Output of a DFT surrogate for materials that may not exist (not simulated directly)

When Mg₃HgS₄ [P4̄3m, cubic] is calculated with ML-r2SCAN meta-GGA, the estimated smallest direct gap is 2.44 eV.
We ran ML-r2SCAN meta-GGA on La₃NdHf₄O₁₄ [R3̄m, rhombohedral] (remark: 4f levels left out) and found that its estimated smallest direct gap is 4.59 eV.
When ZnBe(CO₃)₂ [C2/c, monoclinic] is calculated with ML-HSE06 hybrid DFT, the estimated smallest direct gap is 6.61 eV.
We ran ML-GW (G₀W₀@r²SCAN) on distrontium stannate [Pbam, orthorhombic] and found that its estimated smallest direct gap is 4.86 eV.
When In₃Ta₂S₁₁ [C2/c, monoclinic] is calculated with ML-HSE06 hybrid DFT, the estimated smallest direct gap is 1.59 eV.
When Ca₃CdSe₂O₆ [Fmm2, orthorhombic] is calculated with ML-r²SCAN+rVV10, the estimated smallest direct gap is 2.76 eV.
We ran ML-r²SCAN+U+rVV10 on KRb₂MnCd₆Br₁₈ [P2₁/c, monoclinic] and found that its estimated smallest direct gap is 0.54 eV.
When Ag₃Bi₃ZrS₈ [R3̄m, rhombohedral] is calculated with ML-r²SCAN+rVV10, the estimated smallest direct gap is 1.29 eV.
When AgGa₄P₃Se₂ [Cmc2₁, orthorhombic] is calculated with ML-r²SCAN+rVV10, the estimated smallest direct gap is 1.11 eV.
When KAgHgSe [F-43m] is calculated with ML-HSE06 hybrid DFT, the estimated smallest direct gap is 1.55 eV.
We ran ML-r2SCAN meta-GGA on Lu₂HfO₅ [Cmcm, orthorhombic] and found that its estimated smallest direct gap is 4.77 eV.
We ran ML-HSE06 hybrid DFT on CrGa₂GeH₂S₇ [Pc, monoclinic] and found that its estimated smallest direct gap is 2.48 eV.